Calculated results with some random noise added

{"compound": "monoclinic HfO2", "space_group": "P21/c", "system": "extra Cu atom between lattice sites next to Al occupying one Hf site", "method": "approximate HSE06", "+3/+2 ionization level above the VBM [eV]": -0.26}